Compound	Space group	System	Functional	Remark	Defect formation energy at mid-gap under the most favorable growth conditions [eV]
GaAlP2	P-4m2	Ce on Al's site	an ML model of the study of a defect (r2SCAN, against HSE06's band edges)	further charges may be stable	2.83